{"compound": "Y3Al2PtRh2", "space_group": "R3m", "method": "ML-r2SCAN", "ε″(633 nm)": 14.9}
{"compound": "Pd6AgCd2AlSe3S2", "space_group": "P1", "method": "ML-r²SCAN+rVV10", "ε″(633 nm)": 12.3}